| Compound | Space group | System | Method | Height of occupied surface states above the valence-band maximum (VBM) [eV] |
|---|---|---|---|---|
| BaTeAs2O8(110) | P21/c, no. 14 | - | ML-r2SCAN+U | 0.223 |
| Ca6AlRh(BO3)6(0001) | R-3, no. 148 | - | ML-r2SCAN | 0.468 |
| La2WO6(116) | I41/acd, no. 142 | - | ML-r2SCAN | 0.203 |
| NbCuF6(011) | P-1, no. 2 | - | ML-r2SCAN+U | 0.158 |
| Ca3Zn3Re2F20(30-1) | Cm, no. 8 | - | ML-r2SCAN | 0.463 |
| Ni2GeF8(021) | C2/m, no. 12 | - | ML-r2SCAN | 0.389 |
| Gd3GaO6(21-31) | R-3, no. 148 | - | ML-r2SCAN | 0.56 |
| Y2CeMnS6 | P21/c | (111) surface | ML-r2SCAN | 0.216 |
| Fr3CoCl5(100) | I4/mcm, no. 140 | - | ML-r2SCAN+U+rVV10 | 0.154 |
| Sr2MgSc6O12(0001) | R-3, no. 148 | - | ML-r2SCAN | 0.204 |
| Bi2Ge4O11(100) | C2/m, no. 12 | - | ML-r2SCAN | 0.227 |
| sodium metavanadate(0001) | R-3c, no. 167 | - | ML-r2SCAN | 0.147 |